Calculated results with some random noise added

{"formula": "ZnTe", "sg": "F-43m", "case": "Cl on Te's site next to Cl on Te's site", "xc": "approximate HSE06", "remark": "the host may rearrange around Cl_Te–Cl_Te(0); the host may rearrange around Cl_Te–Cl_Te(-2)", "0/-2 level, VBM-referenced [eV]": 1.91}
{"formula": "β-Si3N4", "case": "complex of the Si monovacancy and the V_N defect at nearest-neighbour separation", "xc": "approximate HSE06", "transition level above valence band (+1/0) [eV]": 0.82}
{"formula": "crystalline InGaZnO4, with Ga and Zn ordered in rows", "case": "Ga_Zn-H_i pair", "xc": "approximate HSE06", "remark": "at or just beyond a band edge in HSE06", "transition level above valence band (+2/0) [eV]": 3.02}
{"formula": "HfO2", "sg": "Pca21", "case": "complex of a Zr atom occupying a Hf site and a H interstitial", "xc": "approximate HSE06", "location of ε(+1/-1) above the valence band edge [eV]": 3.85}
{"formula": "silicon", "case": "B on Si's site next to interstitial Ni", "xc": "approximate HSE06", "transition level above valence band (0/-1) [eV]": 0.28}
{"formula": "4H-SiC", "case": "vacant C site beside B in place of one Si atom", "xc": "approximate HSE06", "transition level above valence band (+1/0) [eV]": 2.05}
{"formula": "α-quartz SiO2", "case": "complex of B in place of one Si atom and a F_i interstitial", "xc": "approximate HSE06", "remark": "B_Si–F_i(0) can rearrange into a lower defect; B_Si–F_i can rearrange into a lower defect", "transition level for 0/-1 relative to the VBM [eV]": 3.58}
{"formula": "monoclinic ZrO2", "case": "complex of hafnium in place of one zirconium atom and an oxygen atom at an interstitial site", "xc": "approximate HSE06", "location of ε(+2/0) above the valence band edge [eV]": 0.82}
{"formula": "wurtzite GaN", "case": "nearest-neighbor pair of Li at a Ga site and As in place of one N atom", "xc": "approximate HSE06", "remark": "As_N–Li_Ga can rearrange into a lower defect", "thermodynamic -1/-2 level above the valence band [eV]": 1.62}
{"formula": "HfZrO4", "sg": "Pc", "case": "complex of an Al atom occupying a Zr site and C in place of one O atom, an ordered alloy", "xc": "approximate HSE06", "thermodynamic charge transition level (0/-3) from the valence band [eV]": 3.74}
{"formula": "MgO", "sg": "Fm-3m", "case": "empty Mg lattice site adjacent to Li substituting for Mg", "xc": "approximate HSE06", "-2/-3 charge-state transition energy above the VBM [eV]": 2.34}
{"formula": "w-AlN", "case": "H atom at an interstitial site", "xc": "approximate HSE06", "ε(+1/-1) referenced to the valence band edge [eV]": 3.57}